Formula, Symmetry, Theory, Result
Mn3RhIr12, "P4/mmm, tetragonal", ML-r2SCAN, ωp 4.8 eV
Ca5Mg12Zn5Sn2, "Immm, orthorhombic", ML-r2SCAN, ωp 3.3 eV
CeAl12, "I4/mmm, tetragonal", ML-r2SCAN, ωp 5.6 eV
Ba6PtZn, "P-31c, trigonal", "ML-r²SCAN, from the Fermi surface", average plasma frequency 1.5 eV
Cr2In2C, "R-3m, rhombohedral", ML-r2SCAN, ωp 3.1 eV
CrIrRuAl, "F-43m, cubic", ML-r2SCAN, ωp 1.0 eV
TaIrAl2, "I4/mmm, tetragonal", "ML-r²SCAN, from the Fermi surface", average plasma frequency 4.3 eV
La5Cu2Zn5, "C2/m, monoclinic", ML-r2SCAN, ωp 2.7 eV